Learned estimates of DFT results for real and hypothetical materials (not calculations):

O4ScSr in No. 65 / ML-r²SCAN / high-frequency dielectric constant: 4.32
NASICON-type MnO24P6Ti4 / ML-HSE06 / high-frequency dielectric constant: 3.30
CCs4I3 in No. 65 / ML-HSE06 / high-frequency dielectric constant: 2.79
As2HKO8Zn2 in No. 64 / ML-HSE06 / high-frequency dielectric constant: 2.64
BaO4Rb2Si in No. 10 / ML-r²SCAN / r2SCAN electronic dielectric constant: 2.87
AlO12P2TaTe in No. 9 / ML-r²SCAN / high-frequency dielectric constant: 3.24
Mg4O22Sn4Zr5 in No. 1 / ML-r²SCAN / r2SCAN electronic dielectric constant: 4.07
MoO4Sn in No. 198 / ML-r²SCAN / high-frequency dielectric constant: 4.01
La(GaF4)3 in P63/m / ML-HSE06 / high-frequency dielectric constant: 2.13
Mg14In14Te22RuS15 in P-1 / ML-r2SCAN and r2SCAN+rVV10 / high-frequency dielectric constant: 6.61
H9InN2O8P2 in No. 43 / ML-HSE06 / high-frequency dielectric constant: 2.54
Ag2O7W2 in No. 2 / ML-HSE06, on the structure from r2SCAN+U / high-frequency dielectric constant: 4.57
FeGa2InO6 in No. 148 / ML-r2SCAN+U and HSE06 / high-frequency dielectric constant: 4.25
BaSi2As2 in P42mc / ML-r²SCAN / r2SCAN electronic dielectric constant: 11.0
Fe2O9SSr3 in No. 164 / ML-HSE06 / high-frequency dielectric constant: 4.52
BeBi2F3NO5 in No. 155 / ML-HSE06 / high-frequency dielectric constant: 3.37